Surrogate-model predictions for materials that may not exist (not simulated directly)

We ran ML-r²SCAN on Ga₂Zn₃La (space group P6/mmm) and found that its E_form is -0.4 eV atom⁻¹.